BaYAgTe$_{3}$ (Cmcm) by ML-r²SCAN+rVV10 → hole mass 0.44 m₀
Ga(010)/HfO$_{2}$(111) (baddeleyite type) stack by ML-r²SCAN+rVV10 with HSE06 band edges → n-type Schottky barrier 1.72 eV
Al0.625Ga0.375N/Mg0.125Zn0.875O on ZnO(0001) by ML-HSE06 with spin–orbit coupling (remark: this method failed a lab check) → conduction-band edge of Mg$_{0.125}$Zn$_{0.875}$O above that of Al$_{0.625}$Ga$_{0.375}$N -0.89 eV
kesterite-type Ag$_{2}$ZnGeSe$_{4}$, Zn$_{Ge}$ by ML-HSE06 (remark: further charges may be stable) → E(0/-) - E$_{VBM}$ 0.28 eV
Sn$_{2}$ZnCd (F$\bar{4}$3m) by ML-r2SCAN → enthalpy of formation 0.17 eV atom⁻¹
Ge–As–Sb–Se glass (25 at.% Ge, 6 at.% As, 16 at.% Sb and 53 at.% Se) by an ML model of a learned potential → specific mass 4.73 g/cm3
Cr$_{3}$SnC(1 7 0) (Cmcm) by ML-r2SCAN → DFT-r2SCAN OH adsorption energy -1.06 eV
NiPt$_{3}$Zn$_{2}$H$_{2}$(10$\bar{1}$0) (P$\bar{3}$m1) by ML-RPBE → H adsorption energy (RPBE) -0.30 eV
Na$_{3}$Ac$_{12}$Ga$_{3}$Au$_{3}$O$_{28}$ (P2$_{1}$/m) by ML-evGW0 → predicted energy gap 2.35 eV
In$_{2}$GeS$_{4}$ (Pnma), Ta$_{In}$ by ML-DD-RSH-CAM (remark: further charges may be stable) → E(0/-) - E$_{VBM}$ 1.54 eV
Ir2AsO5 (P21/c) by ML-r²SCAN+rVV10 → bulk modulus B 144 GPa
NaSrCdInS4 (P1) by ML-r²SCAN+rVV10 → direction-averaged phonon thermal conductivity of the isotopically pure crystal at 300 K from the Boltzmann transport equation with r2SCAN 1.15 W/(m K)